ML estimates for materials that may not exist (not calculations)

IrSn<sub>2</sub> contact to GaN(10-10) by ML-r²SCAN with HSE06 band edges (remark: this method failed a lab check) → n-type Schottky barrier height 1.3 eV